{"formula": "hexagonal Sn3Cu6Sr2", "sg": "P-62m, no. 189", "xc": "ML-r²SCAN", "plasma frequency [eV]": 3.71}
{"formula": "rhombohedral Sn2CoZn7Y2Sr", "sg": "R3, no. 146", "xc": "ML-r²SCAN", "plasma frequency [eV]": 2.47}
{"formula": "tetragonal Bi3Ni4Y4P5", "sg": "P-4m2, no. 115", "xc": "ML-r²SCAN", "plasma frequency [eV]": 4.10}
{"formula": "tetragonal Rh2Sn5Ga5La8", "sg": "P-4m2, no. 115", "xc": "ML-r²SCAN", "plasma frequency [eV]": 1.86}
{"formula": "tetragonal La3Ca6Si5", "sg": "P4/nmm, no. 129", "xc": "ML-r²SCAN", "plasma frequency [eV]": 1.04}
{"formula": "monoclinic Ag16FeGa7La2", "sg": "C2/m, no. 12", "xc": "ML-r²SCAN", "plasma frequency [eV]": 3.32}
{"formula": "orthorhombic Au14PdZn16Ti35", "sg": "Pmm2, no. 25", "xc": "ML-r²SCAN", "plasma frequency [eV]": 1.85}
{"formula": "Mo2CrN2", "sg": "P4/mbm", "xc": "ML-r²SCAN", "plasma frequency [eV]": 3.52}